Surrogate-model predictions

Formula; Functional; Remark; Work of separation W_sep [J/m2]
Ba2ZrO4(110) with a PrPt2(111) overlayer; ML-r2SCAN+rVV10; this method failed a lab check: work of separation; 1.58
YGa2(0001) with a VTc(110) overlayer; ML-r2SCAN+rVV10; -; 3.44
Sr(111) on VB(101) (CrB structure); ML-r2SCAN+rVV10; this method has passed no lab check, and failed one on pairs that react; 2.13
P6422 TaSi2(10-10) on Pm-3m LuPd(100); ML-r2SCAN+rVV10; -; 3.38